Estimates, from a fitted model

Columns: ML-estimated volume per atom [Å³]; ML-estimated melting point T_m [K]
Cr3GaSn (Pm-3m) | 15.3 1297
YFeW2O9 | 12.4 1510
Hf3Hg9ScS6Cl21 | 27 741
Pt(TaF6)2 | 14.1 589
Au3AlBi2 (P21/c) | 22 713
InB6O12 (R3c) | 11.1 1109
Si2SrAl2FeN5O2 | 13.0 1858
CaNiO2 | 11.5 2080
Sb3H5C2SBr4N4 (P21/c) | 19.1 470
Li3Ca3Zn6As7 | 19.7 1381
NaMnGe2H4BrO6 (Pca21) | 13.0 800
Co4P3H6C2NO12 | 10.6 893
BaH2CBrO3 | 14.3 855
NdCaGd5O10 | 14.9 2326
Al5S5Br | 22 1230
Rb2SrV4O12 | 17.6 1229
Al4SnSe7 | 26 1255
YBiSn | 28 1388
CsScH4C4O10 | 12.6 748
CeV2H7O7 | 8.8 990
Ca2ErReO6 | 12.7 2099
Rb0.21K0.79AuN4O12 | 14.2 451
MnCd(CoO2)4 | 10.3 1671
Mn3P4H12S2O16 | 10.5 727
Ba3S4 | 29 1539
SrWGeO5 | 13.4 1631
MnH8Cl2S2C12N4 | 13.2 633
LaSnF7 | 15.9 1109
V14H15BrO5 | 8.7 1385
ScGaGe | 17.9 1357
Li2Au0.99Cu0.01Sb | 17.0 1047
K2EuPMoO8 | 16.1 1323